Estimates from a network trained on simulations for known or invented materials:

the interface of In0.9375Al0.0625P with In0.4375Ga0.5625As0.75Sb0.25 (substrate: GaAs0.3125Sb0.6875(001)) was studied in ML-HSE06 + spin-orbit coupling (remark: this method failed a lab check), where its electron barrier from the first layer into the second equals -0.31 eV.
Within ML-HSE06 + spin-orbit coupling, the interface of In0.6875Al0.3125As0.75P0.25 with AlAs0.125Sb0.875 (substrate: InAs(001)) (remark: this method failed a lab check) is found to have an electron barrier from the first layer into the second of 0.87 eV.